Surrogate-model predictions

{"formula": "4H-SiC", "case": "nearest-neighbor pair of a K_i interstitial and Ti in place of one C atom", "xc": "estimated HSE06", "binding energy, neutral complex from neutral partners [eV]": 1}
{"formula": "α-quartz SiO2", "case": "silver atom occupying a silicon site next to fluorine at an oxygen site", "xc": "ML-estimated HSE06", "binding energy for Ag_Si(-1) + F_O(+1) → Ag_Si–F_O(0) [eV]": 3.14}